ML estimates for known or invented materials (not simulated directly)

ML-HSE06 run on PbSnO3 (space group Pm-3m), O vacancy (remark: further charges may be stable) finished: transition level above valence band (+1/0) = 2.19 eV
ML-r2SCAN+rVV10 run on GaGe₂AsO₆ (space group R3, no. 146), temperature: 300 finished: mean lattice thermal conductivity with one isotope of each element at 300 K by the Boltzmann equation in r2SCAN = 9.1 W/(m K)
ML-r2SCAN+rVV10 run on ErNbN₂ (space group P6₃/mmc, no. 194) finished: mean lattice thermal conductivity with one isotope of each element at 300 K by the Boltzmann equation in r2SCAN = 81 W/(m K)
ML-r2SCAN+rVV10 with HSE06 band edges run on P42/nmc ZrO2(101) on F-43m BeSe(110) finished: valence offset (film less substrate) = -3.00 eV
ML-HSE06 run on Zr₃Si₄Se (space group Pmmn, no. 59) finished: estimated band gap = 0.00 eV
ML-r2SCAN with hybrid band edges run on amorphous Hf0.9Mg0.1O1.9 on GaAs (remark: a learned potential made the glass; this method failed a lab check) finished: electron barrier = 2.13 eV
ML-r²SCAN run on BaCuNbS₄ (space group I4̄, no. 82), (100)-oriented surface finished: ionization energy = 5.79 eV
ML-r2SCAN with hybrid band edges run on amorphous Pr₀.₇Ca₀.₃O₁.₃₅/Si (remark: a learned potential made the glass; this method failed a lab check; 4f levels left out) finished: electron barrier = 1.46 eV
ML-r²SCAN run on LuScAs₂ (space group P6₃mc, no. 186) finished: energy of formation = -1.60 eV/atom
ML-r²SCAN run on amorphous SiO₂/HfO₂ interface modified by a layer of zirconium oxide (remark: a learned potential made the glass; this method failed a lab check; the HfO2 is largely crystalline) finished: threshold shift = -0.091 V
ML-r²SCAN run on Cu₂AlBS₄ (space group P2/c, no. 13), at a temperature of 300 K finished: isotopically pure lattice thermal conductivity = 3.03 W/(m K)
ML-r2SCAN+U run on CdMn3In8O16 (space group P-4m2) finished: shear modulus = 51 GPa
ML-r²SCAN run on Zr₂Sn₃RhBr₉ (space group Pnma, no. 62), (101)-oriented surface finished: surface energy = 0.07 J/m2
ML-HSE06 run on BaSb₂F₁₂ (space group P1̄, no. 2), O_F (remark: further charges may be stable) finished: transition level above valence band (+1/0) = 1.59 eV
ML-HSE06 on a learned potential's paths run on Zn₄Be₁₃S₁₆ (space group C2, no. 5), vacancy-mediated Be self-diffusion, ion charge: 1, path: the easiest finished: migration barrier = 1.54 eV
ML-r²SCAN run on amorphous Si51La49 oxynitride with 13% N (remark: a learned potential made the glass) finished: estimated gap with tail states = 3.71 eV
ML-r2SCAN+rVV10 with HSE06 band edges run on cubic ZrO₂(111)/monoclinic La₂SiO₅(100) heterojunction finished: valence offset (film less substrate) = -0.25 eV
ML-HSE06 with spin–orbit coupling run on interface of In₀.₅Al₀.₀₆₂₅Ga₀.₄₃₇₅As with In₀.₀₆₂₅Al₀.₉₃₇₅P₀.₀₆₂₅Sb₀.₉₃₇₅ on InP(001) (remark: this method failed a lab check) finished: hole barrier from the first layer into the second = -0.47 eV
ML-r2SCAN+rVV10 run on CuC4N10H10I2 (space group P-1) finished: bulk modulus = 16.9 GPa
ML-r2SCAN and r2SCAN+rVV10 run on Cs2NaVS4 (space group P1) finished: static permittivity = 6.9
ML-r²SCAN run on non-crystalline In₁₅.₅Zn₁₄.₇Zr₁₀.₆O₅₉.₂ (remark: a learned potential made the glass) finished: static dielectric constant = 17.6
ML-r²SCAN run on amorphous SiO₂–HfO₂ dielectric stack whose In–Ce–O interlayer contains 10.9×10¹⁴ cations per square centimetre (50% In and 50% Ce) (remark: a learned potential made the glass; this method failed a lab check; the HfO2 is largely crystalline) finished: threshold shift = -0.342 V
ML-r2SCAN+rVV10 run on non-crystalline gallium-tellurium-sulfur (6 at.% Ga, 85 at.% Te and 9 at.% S) (remark: a learned potential made the glass) finished: density = 5.48 g/cm³
ML-r2SCAN+rVV10 with HSE06 band edges run on cubic MgSe(100)/hexagonal BN(0001) heterojunction finished: valence offset (film less substrate) = 1.39 eV